Estimates from a network trained on simulations for real and hypothetical materials (not calculations)

Formula; Space group; System; Functional; Result
monoclinic MgZnCuHgO₅; C2/m; -; ML-r2SCAN+rVV10; magnetisation 0.006 T
triclinic NiTi₆O₁₃; P-1; -; ML-r2SCAN shifted to the HSE06 gap; onset of direct absorption at 10 per μm 4.17 eV
tetragonal V₅InAl₂; I4/mmm; -; ML-r2SCAN; rms Fermi velocity 2.46 ×10⁵ m/s
orthorhombic K₇TaP₄; Pmn2₁; -; ML-r2SCAN; cohesive energy 2.91 eV/atom
GaP₀.₄₃₇₅Sb₀.₅₆₂₅/In₀.₅₆₂₅Al₀.₄₃₇₅As interface (substrate: In₀.₁₈₇₅Al₀.₈₁₂₅As(001)); -; -; ML-HSE06+SOC; predicted first layer's gap 1.17 eV
Ba₂HfS₄(001)/MgIn₂S₄(100) interface; -; -; ML-r2SCAN+rVV10 with HSE06 band edges; conduction offset (film less substrate) -0.38 eV
monoclinic Au₃Cu₈; C2/m; -; ML-r2SCAN; absorption of a small sphere in water (700 to 1350 nm) 1.65 μm²/μm³
monoclinic Bi₆Sb₉As₅O₁₅; Pc; -; ML-r2SCAN; birefringence 0.266
trigonal YZn₂AsSe₂; P-3m1; neutral vacancy on the Se sublattice; ML-r2SCANh; change of the net moment by a vacancy 0.001 μB
orthorhombic K₃VOS₃; Cmc2₁; -; ML-r2SCAN; mean longitudinal polar phonon 25.9 meV
monoclinic NaCaZnFeGe₄O₁₂; C2; -; ML-r2SCAN+U; distance to the next conduction band of its spin 0.01 eV
monoclinic RaPd(SO₄)₂; C2/c; -; ML-r2SCAN; elastic constant (C44) 17.8 GPa
C24H30CdN4O10W2; C2; -; ML-r2SCAN+rVV10; elastic constant (C33) 26 GPa
triclinic Al₂GeSiTe₆; P1; -; ML-r2SCAN+rVV10; vibrational free energy (200 K) -4.9 meV/atom
LaPdGe; P213; -; ML-r2SCAN; lowest plasmon 12.7 eV
monoclinic Ba₃SrMg₂Ge₄O₁₄; Cm; -; ML-r2SCAN; largest thickness coupling k2 0.35 %